Q: What does ML-r²SCAN give for one mercury and one yttrium atom with their lattice sites swapped in Cu3Hg2O6Y [P4/mmm] (charge: 0)?
A: The energy required to interchange two atoms on nearby lattice sites is 2.15 eV.

Q: What does ML-r²SCAN give for Bi and Cd on each other's sites in CdIn35Bi35O [Pm] (charge: 0)?
A: The energy required to interchange two atoms on nearby lattice sites is 0.37 eV.

Q: What does ML-r²SCAN give for C and K on each other's sites in KBaGaC6 [P-3m1] (charge: 0)?
A: The energy required to interchange two atoms on nearby lattice sites is 6.30 eV.

Q: What does ML-r²SCAN give for one hafnium and one selenium atom with their lattice sites swapped in HfPd2Se2 [P-3m1] (charge: 0)?
A: The energy required to interchange two atoms on nearby lattice sites is 4.78 eV.

Q: What does ML-r2SCAN+rVV10 give for one beryllium and one germanium atom with their lattice sites swapped in Ag2BeGeTe4 [I-4] (charge: 0)?
A: The energy required to interchange two atoms on nearby lattice sites is 0.69 eV.

Q: What does ML-r2SCAN+U give for one tin and one tungsten atom with their lattice sites swapped in Ca2O6SnW [Fm-3m] (charge: 0)?
A: The energy required to interchange two atoms on nearby lattice sites is 0.84 eV.

Q: What does ML-r²SCAN give for Fe and La on each other's sites in La2FeSn9 [Imm2] (charge: 0)?
A: The energy required to interchange two atoms on nearby lattice sites is 2.48 eV.

Task: estimate the ML-r2SCAN+rVV10 result for one tin and one hafnium atom with their lattice sites swapped in Hf8Se32SnTe7 [C2/m] (charge: 0).
Answer: energy required to interchange two atoms on nearby lattice sites 0.05 eV

Q: What does ML-r²SCAN give for one indium and one barium atom with their lattice sites swapped in BaInIrLuNi2 [P-62m] (charge: 0)?
A: The energy required to interchange two atoms on nearby lattice sites is 1.86 eV.

Q: What does ML-r2SCAN+rVV10 give for As and Sb on each other's sites in Al4Sb3As [P-43m] (charge: 0)?
A: The energy required to interchange two atoms on nearby lattice sites is -0.15 eV.

Task: estimate the ML-r2SCAN+rVV10 result for In and Ga on each other's sites in GaInSb2 [R3m] (charge: 0).
Answer: energy required to interchange two atoms on nearby lattice sites -0.12 eV

Q: What does ML-r²SCAN give for one nickel and one iridium atom with their lattice sites swapped in Ir3Ni5 [P4/mmm] (charge: 0)?
A: The energy required to interchange two atoms on nearby lattice sites is -0.15 eV.

Q: What does ML-r²SCAN give for Ge and Re on each other's sites in ReGe [P4/mmm] (charge: 0)?
A: The energy required to interchange two atoms on nearby lattice sites is 2.25 eV.

Task: estimate the ML-r²SCAN result for one copper and one zirconium atom with their lattice sites swapped in CuSnZr [P6_3mc] (charge: 0).
Answer: energy required to interchange two atoms on nearby lattice sites 2.36 eV

Q: What does ML-r²SCAN give for Ge and In on each other's sites in InGe3N3 [P63/m] (charge: 0)?
A: The energy required to interchange two atoms on nearby lattice sites is 1.10 eV.

Q: What does ML-r2SCAN+rVV10 give for one silver and one selenium atom with their lattice sites swapped in AgMnSe2 [R3m] (charge: 0)?
A: The energy required to interchange two atoms on nearby lattice sites is 1.66 eV.